# ML estimates for possibly hypothetical materials (not simulated directly)

amorphous Ge28Sb26S46 / ML-r²SCAN with HSE06's shift (remark: a learned potential made the glass; this method failed a lab check) / estimated Tauc band gap: 0.83 eV
RhSn₂/O-terminated diamond(001) Schottky contact / ML-r2SCAN / γ_int: -1.38 J m⁻²
(100)-oriented Cd₂Be₃O₄S surface in Cmc2₁ / ML-r²SCAN+rVV10 / surface energy σ: 1.03 J m⁻²
HfO₂/largely disordered La₃Ta interface / ML-r2SCAN (remark: a learned potential made the glass) / work of separation with slabs frozen at the interface geometry: 3.59 J m⁻²
monolayer Bi2Te3 on Sn(100) / ML-r²SCAN+rVV10 / unrelaxed interfacial cleavage energy: 0.40 J m⁻²
β-Al₀.₅In₀.₅GaO₃/β-AlGaO₃ heterostructure, coherently strained to (001)-oriented β-AlGaO₃ / an ML model of a dielectric-dependent hybrid + spin-orbit coupling (remark: this method failed a lab check) / valence-band edge of β-Al₀.₅In₀.₅GaO₃ above that of β-AlGaO₃: 0.47 eV
Mg5B4O10F2 in C2/c, (001) surface, from the bulk band edges / ML-HSE06 / valence band maximum below the vacuum level: 8.33 eV
SrNi₄Ge₂ in Cmmm / ML-r2SCAN / plasma frequency: 4.20 eV
Zn₀.₁₂₅Cd₀.₈₇₅S₀.₁₈₇₅Se₀.₈₁₂₅/Al₀.₄₃₇₅Ga₀.₅₆₂₅Sb heterostructure, coherently strained to (001)-oriented GaSb / ML-HSE06 + spin-orbit coupling (remark: this method failed a lab check) / valence-band edge of Zn₀.₁₂₅Cd₀.₈₇₅S₀.₁₈₇₅Se₀.₈₁₂₅ above that of Al₀.₄₃₇₅Ga₀.₅₆₂₅Sb: -1.34 eV
SiH₄O₂F₂ in P2₁/c / ML-HSE06 / estimated bandgap energy: 8.39 eV
WSi₂N₄ monolayer supported on TaN(100) / ML-r²SCAN+rVV10 / unrelaxed interfacial cleavage energy: 0.76 J m⁻²
Ca₃HfSi₈ in P4̄m2 / ML-r2SCAN / shear modulus μ: 38.6 GPa
amorphous Si37Sc28Al27Mg8 oxide / ML-HSE06 (remark: a learned potential made the glass) / estimated energy gap including band tails: 5.53 eV
K0.5Na0.5NbO3/PbTiO3 on PrScO3(001) / an ML model of a dielectric-dependent hybrid + spin-orbit coupling (remark: this method failed a lab check) / valence-band edge of K₀.₅Na₀.₅NbO₃ above that of PbTiO₃: -0.89 eV
MnNpBr₆ in P3̄1m / ML-r²SCAN+U+rVV10 / mh: 6.5 m0
Li(110) deposited on MgSe(100) / ML-r²SCAN+rVV10 (remark: this method failed a lab check) / work of separation (WoS): 0.70 J m⁻²